Approximate values from a learned model for known or invented materials

We ran ML-r2SCAN on the Zr$_3$Sr/amorphous hafnium oxide interface, interfacial oxygen 2 nm⁻² (remark: a learned potential made the glass; this method failed a lab check) and found that its gate electrode EWF is 3.3 eV. When NbV on amorphous SiO2 is calculated with ML-r2SCAN (remark: a learned potential made the glass; this method failed a lab check), the gate electrode EWF is 3.9 eV. When the Rh$_3$Ta/amorphous zirconia interface is calculated with ML-r2SCAN (remark: a learned potential made the glass; this method failed a lab check), the gate electrode EWF is 4.4 eV. We ran ML-r2SCAN on the BaY/amorphous hafnium oxide interface, interfacial oxygen 7 nm⁻² (remark: a learned potential made the glass; this method failed a lab check) and found that its gate electrode EWF is 3.3 eV. When the Tc$_3$Ta/amorphous hafnium silicate interface is calculated with ML-r2SCAN (remark: a learned potential made the glass; this method failed a lab check), the gate electrode EWF is 4.3 eV. We ran ML-r2SCAN on the crystalline Nb$_3$ZrN$_4$/amorphous hafnium oxide interface (remark: a learned potential made the glass; this method failed a lab check) and found that its gate electrode EWF is 3.6 eV. When the crystalline NiPt/amorphous zirconia interface, interfacial oxygen 4.5 nm⁻² is calculated with ML-r2SCAN (remark: a learned potential made the glass; this method failed a lab check), the gate electrode EWF is 5.6 eV. We ran ML-r2SCAN on the La$_3$Cd/amorphous zirconia interface (remark: a learned potential made the glass; this method failed a lab check) and found that its gate electrode EWF is 3.6 eV.